| formula | theory | result |
|---|---|---|
| Al0.375Ga0.625As/In0.3125Al0.6875P on Ge(001) | ML-HSE06 + SOC | estimated band gap E<sub>g</sub> of In<sub>0.3125</sub>Al<sub>0.6875</sub>P 2.00 eV |
| GaAs/Hg0.5Zn0.5S on Zn0.5625Cd0.4375S(001) | ML-HSE06 + SOC | estimated band gap E<sub>g</sub> of Hg<sub>0.5</sub>Zn<sub>0.5</sub>S 1.62 eV |
| interface of GaSb with In<sub>0.3125</sub>Al<sub>0.6875</sub>As<sub>0.5625</sub>Sb<sub>0.4375</sub>, pseudomorphic on GaAs(001) | ML-HSE06 + SOC | estimated band gap E<sub>g</sub> of In<sub>0.3125</sub>Al<sub>0.6875</sub>As<sub>0.5625</sub>Sb<sub>0.4375</sub> 1.04 eV |
| interface of CdTe<sub>0.6875</sub>S<sub>0.3125</sub> with Al<sub>0.125</sub>Ga<sub>0.875</sub>As<sub>0.125</sub>Sb<sub>0.875</sub>, pseudomorphic on GaSb(001) | ML-HSE06 + SOC | estimated band gap E<sub>g</sub> of Al<sub>0.125</sub>Ga<sub>0.875</sub>As<sub>0.125</sub>Sb<sub>0.875</sub> 0.612 eV |
| interface of In<sub>0.75</sub>Ga<sub>0.25</sub>As<sub>0.8125</sub>Sb<sub>0.1875</sub> with In<sub>0.25</sub>Al<sub>0.5</sub>Ga<sub>0.25</sub>Sb, pseudomorphic on GaSb(001) | ML-HSE06 + SOC | estimated band gap E<sub>g</sub> of In<sub>0.25</sub>Al<sub>0.5</sub>Ga<sub>0.25</sub>Sb 1.10 eV |
| interface of ZnTe<sub>0.3125</sub>Se<sub>0.6875</sub> with Sn<sub>0.125</sub>Ge<sub>0.875</sub>, pseudomorphic on GaAs(001) | ML-HSE06 + SOC | estimated band gap E<sub>g</sub> of Ge<sub>0.875</sub>Sn<sub>0.125</sub> 0.301 eV |
| interface of Ga<sub>0.75</sub>In<sub>0.25</sub>As with In<sub>0.1875</sub>Al<sub>0.5625</sub>Ga<sub>0.25</sub>As, pseudomorphic on GaP<sub>0.625</sub>Sb<sub>0.375</sub>(001) | ML-HSE06 + SOC | estimated band gap E<sub>g</sub> of In<sub>0.1875</sub>Al<sub>0.5625</sub>Ga<sub>0.25</sub>As 1.87 eV |
| interface of Ga<sub>0.9375</sub>Al<sub>0.0625</sub>As with Ge, pseudomorphic on GaAs(001) | ML-HSE06 + SOC | estimated band gap E<sub>g</sub> of Ge 0.72 eV |
| interface of In<sub>0.5625</sub>Ga<sub>0.4375</sub>As<sub>0.8125</sub>Sb<sub>0.1875</sub> with Al<sub>0.625</sub>Ga<sub>0.375</sub>As<sub>0.75</sub>Sb<sub>0.25</sub>, pseudomorphic on In<sub>0.25</sub>Al<sub>0.75</sub>As(001) | ML-HSE06 + SOC | estimated band gap E<sub>g</sub> of Al<sub>0.625</sub>Ga<sub>0.375</sub>As<sub>0.75</sub>Sb<sub>0.25</sub> 1.65 eV |
| interface of Ge<sub>0.9375</sub>Si<sub>0.0625</sub> with Ge<sub>0.65625</sub>Si<sub>0.34375</sub>, pseudomorphic on Si<sub>0.5</sub>Ge<sub>0.5</sub>(001) | ML-HSE06 + SOC | estimated band gap E<sub>g</sub> of Si<sub>0.34375</sub>Ge<sub>0.65625</sub> 0.91 eV |
| interface of Zn<sub>0.5625</sub>Mg<sub>0.4375</sub>S<sub>0.375</sub>Te<sub>0.625</sub> with Ga<sub>0.4375</sub>Al<sub>0.5625</sub>Sb, pseudomorphic on In<sub>0.375</sub>Al<sub>0.625</sub>As(001) | ML-HSE06 + SOC | estimated band gap E<sub>g</sub> of Al<sub>0.5625</sub>Ga<sub>0.4375</sub>Sb 0.91 eV |
| interface of Ge with Cd<sub>0.6875</sub>Zn<sub>0.3125</sub>Se, pseudomorphic on Si(110) | ML-HSE06 + SOC | estimated band gap E<sub>g</sub> of Zn<sub>0.3125</sub>Cd<sub>0.6875</sub>Se 1.01 eV |